Estimated by a model fitted to DFT

Formula	Space group	Case	Theory	Remark	Result
monoclinic HfO2	P21/c	As_O-N_i complex	ML-HSE06	shallow levels aren't counted	ε(+7/+6) − E_V 0.68 eV
4H-SiC	-	complex of O at a site normally held by C and the Te_Si substitutional defect at nearest-neighbour separation	ML-predicted HSE06	-	E_B (neutral) 2.26 eV